Estimates from a network trained on simulations for known or invented materials

ML-DFT-r2SCAN run on amorphous ZrO2–OsRu interface, with 4.5 O/nm² at the interface (remark: a learned potential made the glass; this method failed a lab check) finished: EWF = 5.0 eV
ML-DFT-r2SCAN run on amorphous Al2O3–PdZn interface (remark: a learned potential made the glass; this method failed a lab check) finished: EWF = 4.2 eV
ML-DFT-r2SCAN run on amorphous HfO2–TiY interface (remark: a learned potential made the glass; this method failed a lab check) finished: EWF = 3.3 eV
ML-DFT-r2SCAN run on crystalline RuC on amorphous Al2O3 (remark: a learned potential made the glass; this method failed a lab check) finished: EWF = 4.4 eV
ML-DFT-r2SCAN run on amorphous Al2O3–AlV interface, with 2 O/nm² at the interface (remark: a learned potential made the glass; this method failed a lab check) finished: EWF = 3.9 eV
ML-DFT-r2SCAN run on amorphous ZrO2–NiW interface (remark: a learned potential made the glass; this method failed a lab check) finished: EWF = 4.2 eV
ML-DFT-r2SCAN run on Ba3Hf on amorphous HfO2 with 4.5 O/nm² between them (remark: a learned potential made the glass; this method failed a lab check) finished: EWF = 3.2 eV
ML-DFT-r2SCAN run on amorphous ZrO2–crystalline Zr3MoC4 interface, with 2 O/nm² at the interface (remark: a learned potential made the glass; this method failed a lab check) finished: EWF = 3.6 eV